Estimates for ideal, clean interfaces

compound & method & remark & work of separation [J/m²] \\
\hline
Mo$_2$GaC(0001) [P6$_3$/mmc]/InP(110) [F$\bar{4}$3m] & ML-estimated r2SCAN+rVV10 & this method failed a lab check: work of separation & 3.12 \\